Ca₃NiGa₃ in C2/m; ML-r²SCAN; ρ_0λ along the best axis: 11.2 ×10⁻¹⁶ Ω m²
IrNSe in Pca2₁; ML-r²SCAN; ω_max: 766 cm-1
(11-21) CsSb(SO₄)₂ surface in P-3; ML-r²SCAN; estimated surface band gap: 4.00 eV
Cu₂ZrSn in P6₃/mmc; ML-r²SCAN; worst-axis ρ_0λ: 42.0 ×10⁻¹⁶ Ω m²
Hf4Sc2AlSn3 in P4/mbm; ML-r²SCAN; ρ_0λ along the best axis: 18.2 ×10⁻¹⁶ Ω m²
Ag₂Al₂Sb₂O₇ in P-43m; ML-r²SCAN; electron polaron mass: 1.32 m0
Sc₆FeSi in I4/mmm; ML-r²SCAN; T_MF: 520 K
Y₂GeSnO₇ in Imma; ML-r²SCAN; minimum phonon thermal conductivity: 1.71 W/(m K)
CaSc₆Al₂ in C2/m; ML-r²SCAN; DOS at E_F: 0.67 per eV per atom
ScCa₃Pt₈ in R3m; ML-r²SCAN; ρ_0λ product: 12.3 ×10⁻¹⁶ Ω m²
LiI in P-3m1; ML-r2SCAN+rVV10; electron effective mass along [001]: 0.41 m0
NaFe₃NbO₈ in P6₃/mmc; ML-r²SCAN; net magnetization: 0.001 Bohr magnetons per atom